Calculated results with some random noise added

[approximate HSE06] BN in F-43m, no. 216, vacancy on the boron sublattice complexed with oxygen substituting for nitrogen: Eb for O_N[+1] + V_B[-1] ⇌ (O_N–V_B)[0] (energy released on pairing) = 2.44 eV
[approximate HSE06] monoclinic HfO2, lanthanum substituting for hafnium complexed with carbon substituting for oxygen (remark: the host may rearrange around C_O–La_Hf(+5); C_O–La_Hf(+5) may not be converged; the host may rearrange around C_O(+6); C_O(+6) may not be converged): Eb for C_O[+6] + La_Hf[-1] ⇌ (C_O–La_Hf)[+5] (energy released on pairing) = 1.88 eV
[approximate HSE06] bixbyite In2O3 in Ia-3, no. 206, tungsten substituting for indium complexed with carbon substituting for oxygen (remark: C_O–W_In(+5) has rearranged away from the named sites; the host may rearrange around C_O–W_In(+5); C_O–W_In(+5) may not be converged; a level of C_O–W_In may be missing): Eb for C_O[+2] + W_In[+3] ⇌ (C_O–W_In)[+5] (energy released on pairing) = -1.92 eV
[approximate HSE06] tetragonal SnO in P4/nmm, no. 129, interstitial helium (He_i) diffusion, net charge 0: 2D migration barrier in the (0 0 1) plane = 0.2 eV